Estimates for ideal, clean interfaces

P3121 BaZnO2(10-10) on P-3m1 La2O3(01-11) by estimated r2SCAN+rVV10 -> work of interfacial separation 1.22 J m-2